Surrogate-model predictions

[ML-HSE06] quartz (SiO2) (P3221, #154), Te-for-O substitution adjacent to an interstitial Cu atom (Te_O–Cu_i) (remark: shallow levels aren't counted): (+2/+1) double donor level above the valence band = 1.25 eV
[estimated HSE06] monoclinic HfO2 (P21/c), B on Hf's site next to interstitial Na (remark: shallow levels aren't counted): (0/-1) acceptor level above the valence band = 4.87 eV
[ML-estimated HSE06] 4H-SiC, Ag-for-Si substitution adjacent to an interstitial N atom (Ag_Si–N_i) (remark: shallow levels aren't counted): (-1/-2) double acceptor level above the valence band = 1.97 eV
[ML-estimated HSE06] α-Al2O3 (R-3c, #167), C-for-Al substitution adjacent to an interstitial Fe atom (C_Al–Fe_i) (remark: shallow levels aren't counted): (+4/+3) transition level above the valence band = 0.94 eV